Machine-learning estimates for materials that may not exist

1. Al0.5625Ga0.4375P/In0.3125Al0.6875As0.4375P0.5625 on GaAs0.75P0.25(110): ML-HSE06 + spin-orbit coupling (remark: this method failed a lab check) VBO (Al₀.₅₆₂₅Ga₀.₄₃₇₅P − In₀.₃₁₂₅Al₀.₆₈₇₅As₀.₄₃₇₅P₀.₅₆₂₅) -0.20 eV
2. interface of Si₁₋ₓGeₓ (x = 0.1875) with Si₀.₂₅Ge₀.₆₈₇₅Sn₀.₀₆₂₅ (substrate: Ge(110)): ML-HSE06 + spin-orbit coupling (remark: this method failed a lab check) VBO (Si₀.₈₁₂₅Ge₀.₁₈₇₅ − Si₀.₂₅Ge₀.₆₈₇₅Sn₀.₀₆₂₅) -0.37 eV
3. interface of AlₓGa₁₋ₓP (x = 0.75) with InₓAl₁₋ₓAs (x = 0.75) (substrate: GaSb(001)): ML-HSE06 + spin-orbit coupling (remark: this method failed a lab check) VBO (Al₀.₇₅Ga₀.₂₅P − In₀.₇₅Al₀.₂₅As) -0.15 eV
4. interface of InP₁₋ₓSbₓ (x = 0.1875) with InₓAl₁₋ₓAs (x = 0.5) (substrate: GaSb(001)): ML-HSE06 + spin-orbit coupling (remark: this method failed a lab check) VBO (InP₀.₈₁₂₅Sb₀.₁₈₇₅ − In₀.₅Al₀.₅As) 0.09 eV
5. interface of GaAs₁₋ₓPₓ (x = 0.9375) with InₓGa₁₋ₓP (x = 0.4375) (substrate: GaAs(110)): ML-HSE06 + spin-orbit coupling (remark: this method failed a lab check) VBO (GaAs₀.₀₆₂₅P₀.₉₃₇₅ − In₀.₄₃₇₅Ga₀.₅₆₂₅P) 0.16 eV
6. CdTe/Hg0.5Mg0.5Te on GaSb(110): ML-HSE06 + spin-orbit coupling (remark: this method failed a lab check) VBO (CdTe − Hg₀.₅Mg₀.₅Te) 0.09 eV
7. Si0.0625Ge0.84375Sn0.09375/Si0.5Ge0.5 on Si(001): ML-HSE06 + spin-orbit coupling (remark: this method failed a lab check) VBO (Si₀.₀₆₂₅Ge₀.₈₄₃₇₅Sn₀.₀₉₃₇₅ − Si₀.₅Ge₀.₅) 0.68 eV
8. Ge0.875Sn0.125/Si0.8125Ge0.1875 on Sn(001): ML-HSE06 + spin-orbit coupling (remark: this method failed a lab check) VBO (Ge₀.₈₇₅Sn₀.₁₂₅ − Si₀.₈₁₂₅Ge₀.₁₈₇₅) 0.35 eV
9. interface of AlₓGa₁₋ₓSb (x = 0.4375) with In₀.₆₂₅Ga₀.₃₇₅As₀.₆₂₅Sb₀.₃₇₅ (substrate: GaSb(001)): ML-HSE06 + spin-orbit coupling (remark: this method failed a lab check) VBO (Al₀.₄₃₇₅Ga₀.₅₆₂₅Sb − In₀.₆₂₅Ga₀.₃₇₅As₀.₆₂₅Sb₀.₃₇₅) 0.09 eV
10. interface of InAs₁₋ₓPₓ (x = 0.4375) with In₀.₃₁₂₅Ga₀.₆₈₇₅As₀.₉₃₇₅P₀.₀₆₂₅ (substrate: In₀.₃₇₅Al₀.₆₂₅As(001)): ML-HSE06 + spin-orbit coupling (remark: this method failed a lab check) VBO (InAs₀.₅₆₂₅P₀.₄₃₇₅ − In₀.₃₁₂₅Ga₀.₆₈₇₅As₀.₉₃₇₅P₀.₀₆₂₅) -0.05 eV
11. Hg0.375Cd0.625S0.3125Te0.6875/Hg0.1875Cd0.8125Te on CdTe(001): ML-HSE06 + spin-orbit coupling (remark: this method failed a lab check) VBO (Hg₀.₃₇₅Cd₀.₆₂₅S₀.₃₁₂₅Te₀.₆₈₇₅ − Hg₀.₁₈₇₅Cd₀.₈₁₂₅Te) -0.01 eV
12. interface of In₀.₁₈₇₅Al₀.₁₂₅Ga₀.₆₈₇₅As with AlₓGa₁₋ₓSb (x = 0.625) (substrate: GaAs(001)): ML-HSE06 + spin-orbit coupling (remark: this method failed a lab check) VBO (In₀.₁₈₇₅Al₀.₁₂₅Ga₀.₆₈₇₅As − Al₀.₆₂₅Ga₀.₃₇₅Sb) -0.89 eV